Mg3Co2O6 (space group C2/c, monoclinic) was studied in ML-r²SCAN+U, where its hole eff. mass equals 5.1 m₀.
Within ML-DFT (r2SCAN), K2Pd2O3 (space group I2_13, cubic) is found to have a hole eff. mass of 3.4 m₀.